Ti₂NbIn (No. 123) by ML-r²SCAN => mean sound speed 3.08 km s⁻¹
CrCo₃ (No. 59) by ML-r²SCAN => negative ratio of transverse to axial strain 0.227
LaBrAl (No. 187) by ML-r²SCAN => density of states at the Fermi level with spin-orbit coupling 0.388 per eV per atom
FeV₃O₈ (No. 5) by ML-r²SCAN+U shifted to the HSE06 gap => index of refraction n for 589 nm light 2.31